Machine-learning estimates, not calculations

ML-HSE predicts that As on Ga's site next to Be on Ga's site in zinc-blende GaAs (F-43m) has a binding energy of the complex (energy cost of separating the pair) for (As_Ga-Be_Ga)^{+} formed from As_Ga^{2+} + Be_Ga^{-} of 0.52 eV.
ML-predicted HSE gives the Si_Be-Ti_Be associate in bromellite (BeO) a binding energy of the complex (energy cost of separating the pair) for (Si_Be-Ti_Be)^{0} formed from Si_Be^{0} + Ti_Be^{0} of 1.06 eV.
surrogate HSE gives the N_C-P_C associate in 3C-CSi a binding energy of the complex (energy cost of separating the pair) for (N_C-P_C)^{2+} formed from N_C^{+} + P_C^{+} of -0.44 eV.
ML-HSE gives the Ca_Zn-Si_Zn associate in OZn a binding energy of the complex (energy cost of separating the pair) for EF at the CBM of 0.14 eV.
ML-estimated HSE gives the Hf_Ga-Sn_Ga associate in GaN a binding energy of the complex (energy cost of separating the pair) for (Hf_Ga-Sn_Ga)^{2+} formed from Hf_Ga^{+} + Sn_Ga^{+} of -0.45 eV.
surrogate HSE gives the Fe_Ga-Cu_i associate in β-Ga2O3 (No. 12) a binding energy of the complex (energy cost of separating the pair) for (Fe_Ga-Cu_i)^{2+} formed from Fe_Ga^{0} + Cu_i^{2+} of 0.2 eV.
ML-estimated HSE predicts that As on N's site next to Ba on Si's site in beta-Si3N4 (P63/m) has a binding energy of the complex (energy cost of separating the pair) for neutral defects of 2.58 eV.
surrogate HSE predicts that the Nb_Cu-Y_Cu associate in cuprite (Cu2O) has a binding energy of the complex (energy cost of separating the pair) for (Nb_Cu-Y_Cu)^{+} formed from Nb_Cu^{+} + Y_Cu^{0} of 0.48 eV.
ML-HSE gives the Y_Zr-V_Zr associate in ordered Hf0.5Zr0.5O2 (No. 7) (ordered alloy) a binding energy of the complex (energy cost of separating the pair) for (Y_Zr-V_Zr)^{3-} formed from Y_Zr^{-} + V_Zr^{2-} of 0.05 eV.
ML-HSE predicts that the Ca_Si-Se_Si associate in Si has a binding energy of the complex (energy cost of separating the pair) for (Ca_Si-Se_Si)^{2+} formed from Ca_Si^{0} + Se_Si^{2+} of 1.65 eV.
ML-estimated HSE predicts that the Al_W-Ta_W associate in 2H-Se2W (No. 194) has a binding energy of the complex (energy cost of separating the pair) for (Al_W-Ta_W)^{-} formed from Al_W^{0} + Ta_W^{-} of 0.11 eV.
ML-predicted HSE gives the Nb_Si-P_Si associate in alpha-quartz O2Si a binding energy of the complex (energy cost of separating the pair) for (Nb_Si-P_Si)^{2+} formed from Nb_Si^{+} + P_Si^{+} of -0.69 eV.
ML-HSE gives the Li_Hf-V_O associate in ferroelectric orthorhombic HfO2 a binding energy of the complex (energy cost of separating the pair) for (Li_Hf-V_O)^{3-} formed from Li_Hf^{3-} + V_O^{0} of 0.23 eV.
ML-predicted HSE gives the Li_Al-Na_i associate in AlN a binding energy of the complex (energy cost of separating the pair) for (Li_Al-Na_i)^{0} formed from Li_Al^{-} + Na_i^{+} of 1.34 eV.
surrogate HSE predicts that the B_In-Li_i associate in InP has a binding energy of the complex (energy cost of separating the pair) for (B_In-Li_i)^{+} formed from B_In^{0} + Li_i^{+} of 0.02 eV.
surrogate HSE gives Be on Ga's site next to interstitial Ni in zinc-blende GaP (F-43m) a binding energy of the complex (energy cost of separating the pair) for (Be_Ga-Ni_i)^{-} formed from Be_Ga^{-} + Ni_i^{0} of 0.25 eV.
ML-estimated HSE gives the K_Zr-Co_i associate in monoclinic O2Zr a binding energy of the complex (energy cost of separating the pair) for EF at the CBM of 0.14 eV.
ML-estimated HSE gives the Cd_In-S_O associate in GaInO4Zn (No. 10) (ordered alloy) a binding energy of the complex (energy cost of separating the pair) for (Cd_In-S_O)^{-} formed from Cd_In^{-} + S_O^{0} of 0.2 eV.
estimated HSE predicts that the C_O-N_i associate in corundum (Al2O3) has a binding energy of the complex (energy cost of separating the pair) for (C_O-N_i)^{5+} formed from C_O^{3+} + N_i^{2+} of 2.01 eV.
ML-HSE gives the S_Sb-O_i associate in GaSb a binding energy of the complex (energy cost of separating the pair) for neutral defects of 0.49 eV.
ML-HSE predicts that the Ni_La-Na_i associate in rhombohedral AlLaO3 (No. 167) has a binding energy of the complex (energy cost of separating the pair) for EF at the VBM of 0.26 eV.
estimated HSE predicts that the Cl_S-W_Mo associate in molybdenite (MoS2) (No. 194) has a binding energy of the complex (energy cost of separating the pair) for EF at midgap of -0.01 eV.
surrogate HSE predicts that the N_O-S_O associate in argutite (GeO2) has a binding energy of the complex (energy cost of separating the pair) for (N_O-S_O)^{-} formed from N_O^{-} + S_O^{0} of 0.09 eV.
ML-HSE gives Br on O's site next to In on Sn's site in alpha-SnO (P4/nmm) a binding energy of the complex (energy cost of separating the pair) for (Br_O-In_Sn)^{0} formed from Br_O^{+} + In_Sn^{-} of 0.35 eV.